Approximate values: calculated results with some random noise added.

Our approximate PBE0 estimate of the E_bind (Ba_Hf⁰ + Ba_Hf⁰ ⇌ (Ba_Hf-Ba_Hf)⁰, > 0 is attractive) for Ba on Hf's site next to Ba on Hf's site in monoclinic HfO2 (P21/c) (remark: the host may rearrange around Ba_Hf(0)) is 1.9 eV.
Note on In₀.₂₅Ga₀.₇₅As on GaAs(001) with Cu incorporated interstitially at the interface (areal density 1.56 × 10¹⁴ cm⁻²): relative energy of an interstitial in the bulk of In₀.₂₅Ga₀.₇₅As (main interface site as zero) with approximate DFT (r2SCAN) is about -0.10 eV.
Method: approximate HSE06+SOC; property: Ev(CdS) - Ev(Hg₀.₃₁₂₅Mg₀.₆₈₇₅S₀.₈₇₅Te₀.₁₂₅); structure: the CdS/Hg₀.₃₁₂₅Mg₀.₆₈₇₅S₀.₈₇₅Te₀.₁₂₅ interface on a (001) InP substrate; value: about -0.33 eV.
For a C-for-N substitution complexed with an Al vacancy in AlN (aluminum nitride) (remark: C_N–v_Al(-4) may not be converged; C_N–v_Al can rearrange into a lower defect), the E(d = 3.08 Å) − E(nearest pair) for q = -4 (lowest found) expected from approximate DFT (r2SCAN) is about -0.54 eV.
Approximate PBE0 | Li on Ga's site next to Si on Ga's site in beta-Ga2O3 (C2/m) | trap level Et − Ev (+/0) | 1.23 eV
For reference, the approximate r2SCAN+rVV10 work of separation (WoS) for a film of SnF₃(110) on Te(101̄0) is about 0.3 J m⁻².
Property: E_bind (neutral defects, > 0 is attractive); system: a B-for-Ge substitution complexed with a Ga-for-Si substitution in zinc-blende Si₀.₅Ge₀.₅ (ordered arrangement of the alloy atoms); approximate hybrid DFT (HSE06) value: -0.3 eV.
Entry for the SiB₃(010)/BaF₂(110) interface: approximate r2SCAN+rVV10 with HSE06 band edges Ec(SiB₃) - Ec(BaF₂) = -1.1 eV.
